# Estimates from a network trained on simulations for real and hypothetical materials (not calculations)

Compound, Symmetry, Case, Theory, Remark, Result
amorphous Al60La25Sr9Si6 oxide, -, -, an ML model of a learned potential, -, mass density (ρ) 4.0 g/cm^3
Sc3PS2, Immm, -, ML-r2SCAN meta-GGA, -, ρ(300 K) 19 μΩ-cm
In3AlBi4, P-42m, -, ML-r2SCAN+rVV10, -, modulus of elasticity in shear 17 GPa
In₅SnSb₃Te, "P1, no. 1", interstitial H atom (Hᵢ), "an ML model of the study of a defect (r2SCAN+rVV10, against HSE06's band edges)", further charges may be stable, ΔH_f of the defect at E_F = E_VBM + E_g/2 in its most favorable growth limit 1.4 eV
1L-WS₂ in contact with CoSi₂ (111), -, -, ML-r2SCAN+rVV10 with HSE06 band edges, this method failed a lab check, n-type barrier height 1.3 eV
Sr₅Y₄MgTe₁₂ (strontium yttrium magnesium telluride), "P4̄3m, no. 215", -, ML-r2SCAN+rVV10, -, CBM effective mass 0.5 m0
melt-quenched amorphous Sr₂₉Te₁₃Se₅₈, -, -, ML-r2SCAN+rVV10, a learned potential made the glass, Young's modulus (Y) 27 GPa
Mo (110)/NiGe (111), -, -, ML-r2SCAN+rVV10, this method failed a lab check, W_sep 3.8 J/m²
Ba2Rh6ZnTe, C2/m, -, ML-r2SCAN meta-GGA, -, estimated band gap E_g 0.0 eV
ZnGa₂GeN₄, "Pc, no. 7", -, ML-r2SCAN meta-GGA, -, "Tr(κ_L)/3 of the isotopically pure material at 300 K (BTE, r2SCAN functional) 95 W/m-K"
GaN, P63mc, Mg on Ga's site, ML-r2SCAN meta-GGA, further charges may be stable, acceptor ionization energy (0/1-) 0.3 eV
melt-quenched amorphous In₃As₂₃Se₇₄, -, -, ML-r2SCAN+rVV10, a learned potential made the glass, E_form 0.0 eV per atom
"melt-quenched amorphous TaAlTiON (26.3 at.% Ta, 6.5 at.% Al, 1.4 at.% Ti, 41.5 at.% O and 24.4 at.% N)", -, -, ML-r2SCAN meta-GGA, a learned potential made the glass, E_form -2.1 eV per atom
C₂₀H₁₅FO₃S, "P2₁, no. 4", -, ML-r2SCAN+rVV10, -, hole effective mass m_h* 11 m0
amorphous La38Ni36Zr26 oxynitride with 47% N, -, -, ML-r2SCAN+rVV10, a learned potential made the glass, mass density (ρ) 6.0 g/cm^3
melt-quenched amorphous 32.6ZnO·29.2GeO₂·25.8SnO₂·12.4In₂O₃, -, -, ML-r2SCAN+rVV10, a learned potential made the glass, E_form -1.7 eV per atom
MgSe (magnesium selenide), "Fm3̄m, no. 225", Si substituting for Se (SiSe), ML-HSE06 hybrid DFT, further charges may be stable, (1+/0) defect level above the top of the valence band 1.2 eV
ZrNb₂O₇ (zirconium niobium oxide), "C2/m, no. 12", -, ML-r2SCAN meta-GGA, without LO-TO splitting, ω_max(Γ) 934 cm-1
La₃CeH₄Se₄, "I4mm, no. 107", "(001) slab, from the bulk band edges", ML-r2SCAN+rVV10, -, IP 4.5 eV
Ba₂Sr₅Sc₂Ga₅ intermetallic, "I4/mcm, no. 140", -, ML-r2SCAN meta-GGA, -, estimated band gap E_g 0.0 eV
La (111)/MgTiO₃ (101̄4), -, -, ML-r2SCAN+rVV10, this method failed a lab check, W_sep 1.7 J/m²
Sn₂MnMoO₆ (tin manganese molybdenum oxide), "P2₁/c, no. 14", -, ML-r2SCAN+U, -, ΔE_f -1.8 eV per atom
V6NiAsC6, Cmcm, "C migration by the interstitial mechanism, path: the easiest", ML-r2SCAN on a learned potential's paths, -, migration energy ΔE_m 1.1 eV
Ba₃Sc₄O₉ (barium scandium oxide), "R3̄m, no. 166", "U substituting for Sc (USc), defect formation energy minimized over growth conditions", ML-r2SCAN with HSE06 band edges, further charges may be stable, midgap formation energy -0.8 eV
C14H38N4NiO10, P-1, -, ML-r2SCAN+rVV10, -, bulk modulus B_0 18 GPa
Ge₉As₄P₈, "P31c, no. 159", Si substituting for P (SiP), "an ML model of the study of a defect (r2SCAN, against HSE06's band edges)", further charges may be stable, ΔH_f of the defect at E_F = E_VBM + E_g/2 in its most favorable growth limit 0.9 eV
melt-quenched amorphous Si₀.₈₃Zr₀.₁₁La₀.₀₆O₀.₆₂₄N₀.₈₉₈, -, -, ML-r2SCAN+rVV10, a learned potential made the glass, mass density (ρ) 3.4 g/cm^3
melt-quenched amorphous 64.1SiO₂·17.6B₂O₃·13.1P₂O₅·5.2BaO, -, -, ML-r2SCAN+rVV10, a learned potential made the glass, Young's modulus (Y) 47 GPa
SnMoO₄ (tin molybdenum oxide), "P2₁3, no. 198", -, ML-r2SCAN meta-GGA, -, r2SCAN-calculated ε_inf 4.0
CaNi₆P₄ (calcium nickel phosphide), "I4mm, no. 107", -, ML-r2SCAN meta-GGA, -, plasma energy 3.5 eV
Cu₂CdSnTe₄ (copper cadmium tin telluride), "I4̄2m, no. 121", "(101) slab, from the bulk band edges", ML-HSE06 hybrid DFT, -, IP 5.3 eV
BaSr(O₂)₂, "C2/m, no. 12", -, ML-r2SCAN meta-GGA, -, CBM effective mass 0.7 m0